- trigonal CoF6InNa (#163), evaluated at temperature T = 300 K: ML-r²SCAN+U lattice thermal conductivity κ_pure of isotopically pure material 2.53 W/m-K
- tetragonal Ga2P4SnZn (#82): ML-r²SCAN ΔH_f -0.38 eV atom⁻¹
- hexagonal Al6Ba2LaZn6 (#187): ML-r²SCAN intraband plasma frequency 3.47 eV
- monoclinic PmS3Tl3 (#11): ML-r²SCAN+rVV10 mean κ_lat at room temperature with no phonon–isotope scattering (r2SCAN phonon BTE) 0.71 W/m-K
- monoclinic GdO6SbSr2 (#14): ML-r²SCAN static ε_r 17.6
- monoclinic Ag2Ge3Li4S12Zn3 (#4): ML-r²SCAN+rVV10 (remark: without LO-TO splitting) highest Γ-point phonon frequency 440 cm⁻¹
- amorphous Bi0.43Nb0.37Mg0.11Al0.09O1.815: ML-r²SCAN+rVV10 (remark: a learned potential made the glass) Young's modulus E 65 GPa
- tetragonal Ba2O4Pt (#139): ML-r²SCAN+U predicted band gap E_g 0.00 eV
- monoclinic BaP3 (#12): ML-r²SCAN average electron effective mass 0.45 m0
- cubic BaCeO3 (#221): ML-r²SCAN high-frequency dielectric constant 4.79
- amorphous Ge0.23Si0.03As0.09Te0.65: an ML model of a learned potential density ρ 5.17 g/cm^3
- Cd(0001) on WO3(001) (monoclinic tungsten trioxide structure): ML-r²SCAN+rVV10 with HSE06 band edges Schottky barrier to the conduction band 0.30 eV
- Cs2Ba(O2)2 (I-42d): ML-HSE06 predicted band gap E_g 3.96 eV
- Co0.76Ti0.07B0.17 glass: ML-r²SCAN (remark: a learned potential made the glass) formation energy per atom -0.02 eV atom⁻¹
- Al0.5Ga0.5As0.625Sb0.375/Mg0.6875Zn0.3125Se heterojunction, pseudomorphic on InP(001): ML-HSE06 with spin–orbit coupling (remark: this method failed a lab check) ΔE_c (Zn0.3125Mg0.6875Se relative to Al0.5Ga0.5As0.625Sb0.375) -0.16 eV
- orthorhombic GeHf4N2 (#63), (1 3 0) surface: an ML model of the study of adsorption in HSE06+D4 (starting from r²SCAN's structures) ΔE_O* (HSE06+D4) -3.20 eV